Compound	Space group	System	Functional	Remark	Result
monoclinic Zn4Ag10B2Pd5	No. 15	-	ML-r2SCAN meta-GGA	-	energy of formation -0.11 eV/atom
Ba4Ag3Zn	Pmm2	-	ML-r2SCAN meta-GGA	-	energy of formation -0.22 eV/atom
ZrRhSn	P-62c	-	ML-r2SCAN meta-GGA	-	plasma frequency 1.68 eV
crystalline GaTiN2/amorphous HfO2, with 4.5 interfacial O atoms per nm²	-	-	ML-r2SCAN meta-GGA	a learned potential made the glass	unrelaxed work of separation 4.54 J/m²
monoclinic CsBaVTe4	No. 11	at a temperature of 300 K	ML-r2SCAN+rVV10	-	isotopically pure lattice thermal conductivity 0.34 W/(m K)
two-layer MgCl2 (bulk space group 164)	-	-	ML-r2SCAN+rVV10	this method failed a lab check	work of separation 0.168 J/m²
hexagonal Al4AsP3	No. 186	(21-30) facet	ML-r2SCAN+rVV10	-	surface energy 1.03 J/m2
orthorhombic Al4CO4(010)/orthorhombic Ta3I7(001) stack	-	-	ML-r2SCAN+rVV10 with HSE06 band edges	-	valence offset (film less substrate) -2.47 eV
monoclinic Lu2O2(O2)	No. 12	P-on-O substitution	ML-HSE06 hybrid DFT	further charges may be stable	transition level above valence band (0/-1) 3.18 eV
triclinic Al2Si2O7	No. 2	-	ML-r2SCAN meta-GGA	-	energy of formation -3.10 eV/atom
monoclinic SnWO3	No. 14	(10-2) facet	an ML model of the study of adsorption in HSE06 (starting from r2SCAN+rVV10's structures)	-	adsorption energy of S by HSE06 -0.71 eV
amorphous Si0.15As0.24Te0.18Se0.43	-	-	ML-HSE06 hybrid DFT	a learned potential made the glass	estimated gap without tail states 2.10 eV